Machine-learning estimates, not calculations

At the ML-estimated r²SCAN+rVV10 level, the SmRh(100) [Pm-3m]/TmTl(110) [Pm-3m] interface shows a work of separation of 3.11 J/m².
According to ML-estimated r²SCAN+rVV10, the PdGe(111) [Pnma]/RbLaO2(0001) [R-3m] interface (remark: this method failed a lab check: work of separation) has a work of separation of 0.49 J/m².
At the ML-estimated r²SCAN+rVV10 level, I4/mmm RbAgO(101) on Fm-3m K2Te(111) shows a work of separation of 0.42 J/m².
According to ML-estimated r²SCAN+rVV10, P63mc ZnO(0001)A on 4H SiC(0001)B has a work of separation of 5.78 J/m².
According to ML-estimated r²SCAN+rVV10, Fm-3m K2S(111) on R-3m NiCl2(0001) has a work of separation of 0.23 J/m².
According to ML-estimated r²SCAN+rVV10, Pm-3m Ti3AlN(100) on P63/mmc Tl(0001) has a work of separation of 1.62 J/m².
At the ML-estimated r²SCAN+rVV10 level, the Th(111) [Fm-3m]/PbSe(100) [Fm-3m] interface (remark: this method failed a lab check: work of separation) shows a work of separation of 1.93 J/m².
At the ML-estimated r²SCAN+rVV10 level, the Ag(111) [Fm-3m]/YAg(100) [Pm-3m] interface shows a work of separation of 2.43 J/m².
At the ML-estimated r²SCAN+rVV10 level, the Nb3S4(10-10) [P63/m]/CuBr(110) [F-43m] interface (remark: this method failed a lab check: work of separation) shows a work of separation of 0.98 J/m².
According to ML-estimated r²SCAN+rVV10, Fm-3m CoSi2(110) on P4/mmm MnIr(112) has a work of separation of 4.26 J/m².
According to ML-estimated r²SCAN+rVV10, the Cu3Sn(100) [Pmmn]/NdPt2(111) [Fd-3m] interface has a work of separation of 2.76 J/m².
According to ML-estimated r²SCAN+rVV10, P4/nmm NaMgAs(101) on P-3m1 CaMg2As2(10-11) has a work of separation of 1.04 J/m².